Estimates, from a fitted model

Columns: ML-estimated hardness [GPa]; ML-estimated melting point [kelvin]; ML-estimated volume per atom [Å³ per atom]
Ti0.19V0.81C: 35 2935 9.46
Fe2Si3: 12 1550 12.12
V0.69Tb2.31: 1.3 1294 27.6
tetragonal Er0.08Mn2.07B2Ir5 (P4/mbm): 6.9 1809 12.42
Sn0.29Sc0.71O2: 9 2245 11.44
BaDyCuS3: 2.8 1604 23.0
manganese(II) phosphide (Mn3P2): 7.2 1398 13.02
Ni0.96Sn0.04F2: 3.2 1483 11.22